Learned estimates of DFT results for materials that may not exist (not first-principles results)

HgNiSb (No. 62), (210) surface by ML-RPBE -> RPBE-calculated chlorine adsorption energy ΔE_Cl* -0.42 eV